# Output of a DFT surrogate for possibly hypothetical materials (not first-principles results)

Calculations on glassy Se-Sb-Ge (15 at.% Sb and 8 at.% Ge, balance Se) with ML-r²SCAN+D3 (remark: a learned potential made the glass) yield a formation energy of -0.07 eV/atom.

Calculations on a ZrGa/c-BN(001) stack with ML-r²SCAN yield an interface energy of 3.39 J/m2.